Within ML-r2SCAN meta-GGA, Ba4La2Fe6BiAs2 (space group P-4m2, no. 115) is found to have a real relative permittivity (n² − k²) at 633 nm of 4.9.
Sr3La3In2 (space group Cmcm, no. 63) was studied in ML-r2SCAN meta-GGA, where its real relative permittivity (n² − k²) at 633 nm equals -5.4.